Approximate values from a learned model:

LiBi2VO6 in R3, Li migration by the vacancy mechanism, charge: 2, path: the easiest by ML-r2SCAN on a learned potential's paths -> diffusion energy barrier 1.0 eV
Sr3Al3NbSi2O14 in P321, Sr migration by the vacancy mechanism, charge: 2, path: the easiest by ML-r2SCAN on a learned potential's paths -> diffusion energy barrier 2.1 eV
monoclinic Ba$_6$Na$_9$U$_3$Cd$_2$Se$_{20}$ in Cm, #8, vacancy-mediated uranium self-diffusion, ion charge: 1, path: the easiest by ML-HSE06 on a learned potential's paths -> diffusion energy barrier 1.8 eV
CuGaO2 in R-3m, Cu migration by the vacancy mechanism, charge: 1, path: the easiest by ML-r2SCAN on a learned potential's paths -> diffusion energy barrier 1.0 eV